compound, symmetry, theory, bulk modulus K [GPa]
C8H9CoNO6, "P-1, triclinic", ML-DFT-r2SCAN, 28.4